Machine-learning estimates for materials that may not exist (not calculations).

Within ML-r2SCAN, the Ti2Cu3/Si(110) contact, with Sc segregated at the interface is found to have an interface energy E_int of -0.4 J/m2.
Within ML-r2SCAN, Sc2Al3Fe6Ge [Cm] is found to have a bulk resistivity at room temperature of 68 micro-ohm cm.
amorphous Si0.23S0.77 was studied in ML-r2SCAN+D3 (remark: a learned potential made the glass), where its formation energy equals -0.4 eV/atom.
amorphous Ge0.46Te0.28Se0.26 was studied in ML-r2SCAN with HSE06's shift (remark: a learned potential made the glass; this method failed a lab check), where its estimated band gap energy by the Tauc method equals 0.6 eV.